Machine-learning estimates, not calculations

- hexagonal SrAg5(11-21)/rhombohedral ZnSnF6(01-12) interface: surrogate r²SCAN+rVV10 (remark: this method failed a lab check: work of separation) interfacial work of separation 0.97 J m⁻²
- Fddd TiSi2(111) on Fm-3m Pd(100): surrogate r²SCAN+rVV10 interfacial work of separation 4.38 J m⁻²
- rhombohedral Fe2O3(01-12)/orthorhombic Ca2SiO4(010) interface: surrogate r²SCAN+rVV10 interfacial work of separation 1.46 J m⁻²
- Pm-3m HfRu(100) on Im-3m K(110): surrogate r²SCAN+rVV10 interfacial work of separation 1.15 J m⁻²